Surrogate-model predictions

[ML-r2SCAN+rVV10] Hf3Si2(100)/Tm(10-10): work per unit area to separate the interface into two free surfaces = 3.01 J/m^2